# Output of a DFT surrogate for known or invented materials

* SmNiGe [P4/nmm]: ML-r2SCAN inverse volume compressibility 95 GPa
* Ca8AgBi2Ir4Pt3 [P-43m]: ML-r2SCAN inverse volume compressibility 79 GPa
* MgRuBiO6 [P42nm]: ML-r2SCAN inverse volume compressibility 155 GPa
* CaIrPtZn2 [P21/c]: ML-r2SCAN inverse volume compressibility 115 GPa
* YZnMn4S8 [I-4m2]: ML-r2SCAN inverse volume compressibility 72 GPa
* Mg3Te2S [P3m1]: ML-r2SCAN+rVV10 inverse volume compressibility 45 GPa
* YRuZr4 [F-43m]: ML-r2SCAN inverse volume compressibility 99 GPa
* Li2MnSe3 [P21/m]: ML-r2SCAN+rVV10 inverse volume compressibility 36 GPa
* RhIn6 [P4/mmm]: ML-r2SCAN inverse volume compressibility 59 GPa
* CuAg8Ir8Au [I4/mmm]: ML-r2SCAN inverse volume compressibility 182 GPa
* La3Y3Co4Si4 [C2/c]: ML-r2SCAN inverse volume compressibility 70 GPa
* C6H7ClN4O2 [C2/c]: ML-r2SCAN inverse volume compressibility 15 GPa
* V2Fe3Cu6PdO14 [P4/mmm]: ML-r2SCAN+U inverse volume compressibility 153 GPa
* Hf6CuSb2 [P-62m]: ML-r2SCAN inverse volume compressibility 131 GPa
* Cs2SrZn2BiAsO8 [C2]: ML-r2SCAN inverse volume compressibility 69 GPa
* Pd8Al21 [I41/a]: ML-r2SCAN inverse volume compressibility 127 GPa